- Na2MgRuO4 (Cm): ML-r²SCAN average electron effective mass 7.2 mₑ
- CoSbS3 (P21/m): ML-r²SCAN average electron effective mass 1.07 mₑ
- NaLi3Hg2O4 (Pm): ML-r²SCAN average electron effective mass 0.79 mₑ
- SrLuScBiO6 (P21): ML-r²SCAN average electron effective mass 2.06 mₑ
- V2Mo2O11 (R-3m): ML-r²SCAN+rVV10 average electron effective mass 0.73 mₑ
- C14H9LaN2O10 (P-1): ML-r²SCAN+rVV10 average electron effective mass 6.8 mₑ
- Cs2H6PdN6O10 (R-3c): ML-r²SCAN, without spin-orbit coupling average electron effective mass 10.1 mₑ
- LiLaTeS (P21/c): ML-r²SCAN+rVV10 average electron effective mass 0.68 mₑ
- Sr2OIBr (C2/m): ML-r²SCAN+rVV10 average electron effective mass 0.39 mₑ
- Cs2TlLaBr6 (P21/c): ML-r²SCAN+rVV10 average electron effective mass 7.5 mₑ
- Ba3WO6 (Fm-3m): ML-r²SCAN average electron effective mass 0.80 mₑ
- Mg2HgCdTe4 (I-42m): ML-r²SCAN+rVV10 average electron effective mass 0.141 mₑ